Formula; Space group; System; Functional; Remark; Result
BeSe; F-43m; (110) surface, from the bulk band edges; ML-r2SCAN+rVV10; -; ionization potential 6.17 eV
Rb3U3GeAs3O20; P2_12_12; (221)-oriented surface; ML-DFT-r2SCAN; -; ionization potential 6.22 eV
Ni0.82Zr0.18 metallic glass; -; -; ML-DFT-r2SCAN; a learned potential made the glass; energy of formation ΔEf -0.19 eV per atom
NbNi6Mg; P4/mmm; -; ML-DFT-r2SCAN; -; G-modulus 92 GPa
zinc oxide (10-10) covered by Au3Zn; -; -; ML-r2SCAN with HSE06 band edges; this method failed a lab check; Schottky barrier Φn 0.11 eV
LiMgZn7GaO8S2; P2/m; -; ML-r2SCAN+rVV10; -; E_f -1.74 eV per atom
ZrRu2O6; C2/m; -; ML-DFT-r2SCAN; -; electronic part of the relative permittivity at the r²SCAN level 9.9
silver selenate (Ag2SeO4); P3_121; -; ML-DFT-r2SCAN; -; static relative permittivity 9.4
Rb3Ni3SnCoMnSe6; C2/m; -; ML-DFT-HSE06; -; estimated energy band gap 1.10 eV
LaAsOS2; Pnma; (001)-oriented surface; ML-DFT-r2SCAN; -; ionization potential 5.57 eV
Ag2PtO3; R32; temperature: 300; ML-DFT-r2SCAN; -; lattice contribution to the thermal conductivity at 300 K (directional average, single isotope per element, r2SCAN + BTE) 1.94 W/m-K
ZrMo2N3; P63/mcm; -; ML-DFT-r2SCAN; -; G-modulus 150 GPa